Machine-learning estimates, not calculations

At the ML-r2SCAN+rVV10 level, a LaCu₂(101̄1) (P6/mmm)/RuSb₂(010) (Pnnm) stack (remark: this method failed a lab check: work of separation) shows a work of separation per unit area of 1.88 J m-2. At the ML-r2SCAN+rVV10 level, Fm-3m GeTe(110) on F-43m ScNiBi(110) shows a work of separation per unit area of 1.66 J m-2. According to ML-r2SCAN+rVV10, a PbS(110) (Fm3̄m)/SrN₆(011) (Fddd) stack has a work of separation per unit area of 0.48 J m-2. According to ML-r2SCAN+rVV10, a LaMg(100) (Pm3̄m)/LaRh(001) (Cmcm) stack has a work of separation per unit area of 1.91 J m-2. According to ML-r2SCAN+rVV10, I4/mcm KN3(001) on Fd-3m ZnGa2O4(100) has a work of separation per unit area of 1.31 J m-2. At the ML-r2SCAN+rVV10 level, an ErSb(100) (Fm3̄m)/Sb(011̄5) (R3̄m) stack shows a work of separation per unit area of 0.53 J m-2. According to ML-r2SCAN+rVV10, I41md NbP(001) on C2/m HgCdO2(100) (remark: this method failed a lab check: work of separation) has a work of separation per unit area of 3.47 J m-2. At the ML-r2SCAN+rVV10 level, Tl(0001) on a ZnF₂(110) substrate (remark: this method failed a lab check: a work of adhesion's change between two substrates) shows an interface separation energy of 0.52 J m-2. According to ML-r2SCAN+rVV10, a W₂C(010) (Pbcn)/Ti₃SiC₂(0001) (P6₃/mmc) stack has a work of separation per unit area of 5.09 J m-2. According to ML-r2SCAN+rVV10, a TaMoN(001) (P4/nmm)/TbTe(100) (Fm3̄m) stack has a work of separation per unit area of 1.19 J m-2. At the ML-r2SCAN+rVV10 level, a CoPt(100) (P4/mmm)/AlGaN₂(010) (Pmc2₁) [wurtzite (10-10)] stack (remark: this method failed a lab check: work of separation) shows a work of separation per unit area of 2.2 J m-2. According to ML-r2SCAN+rVV10, a Zr₃AlN(001) (Cmcm)/Ta₃N₅(001) (Cmcm) stack (remark: this method failed a lab check: work of separation) has a work of separation per unit area of 3.31 J m-2. According to ML-r2SCAN+rVV10, Mo(110) on Si3N4(10−10) (β-silicon nitride structure) (remark: this method failed its lab check) has an interface separation energy of 3.28 J m-2. According to ML-r2SCAN+rVV10, a ZnAl₂Se₄(100) (I4̄)/ZrSe₃(001) (P2₁/m) stack has a work of separation per unit area of 0.17 J m-2. At the ML-r2SCAN+rVV10 level, a LaGa₂(0001) (P6/mmm)/TaGe₂(0001) (P6₂22) stack shows a work of separation per unit area of 2.64 J m-2. At the ML-r2SCAN+rVV10 level, a MoC(101̄0) (P6̄m2)/Y₂BiO₂(103) (I4/mmm) stack shows a work of separation per unit area of 1.59 J m-2. According to ML-r2SCAN+rVV10, a Mo₂C(111) (Pbcn)/PtGe₂(010) (Pnnm) stack has a work of separation per unit area of 3.06 J m-2. According to ML-r2SCAN+rVV10, Pnma SrNbO3(010) on I4mm Pb2ZrTiO6(100) [perovskite (110)] (remark: this method failed a lab check: work of separation) has a work of separation per unit area of 1.86 J m-2. At the ML-r2SCAN+rVV10 level, an In(101) (I4/mmm)/Sc₅Si₃(0001) (P6₃/mcm) stack shows a work of separation per unit area of 2.14 J m-2. According to ML-r2SCAN+rVV10, I4/mmm Sr4As2O(001) on F-43m AlP(100) has a work of separation per unit area of 1.44 J m-2. At the ML-r2SCAN+rVV10 level, a CoPt(001) (P4/mmm)/Ge(110) (Fd3̄m) stack (remark: this method failed a lab check: work of separation) shows a work of separation per unit area of 3.53 J m-2. According to ML-r2SCAN+rVV10, a TiRe(110) (Pm3̄m)/SmRh(111) (Pm3̄m) stack has a work of separation per unit area of 3.77 J m-2. At the ML-r2SCAN+rVV10 level, a RuAl(100) (Pm3̄m)/TiSb₂(101) (I4/mcm) stack shows a work of separation per unit area of 4.72 J m-2. According to ML-r2SCAN+rVV10, a PtCoO₂(0001) (R3̄m)/ZrSi(001) (Cmcm) stack has a work of separation per unit area of 5.83 J m-2.